ML-r2SCAN predicts that Co13Cu7Ni3Ag in Imm2 has an absorption cross section per particle volume (C_abs/V) for a small sphere immersed in water, 700 to 1350 nm of 3.7 μm²/μm³.
ML-r2SCAN gives Pd12In3Sn in P4/mmm an absorption cross section per particle volume (C_abs/V) for a small sphere immersed in water, 700 to 1350 nm of 4.2 μm²/μm³.
ML-r2SCAN predicts that InOsRe2Ta2 in P-3m1 has an absorption cross section per particle volume (C_abs/V) for a small sphere immersed in water, 700 to 1350 nm of 3.3 μm²/μm³.
ML-r2SCAN gives Ag22Ca6RuZn4 in P-4m2 an absorption cross section per particle volume (C_abs/V) for a small sphere immersed in water, 700 to 1350 nm of 3.0 μm²/μm³.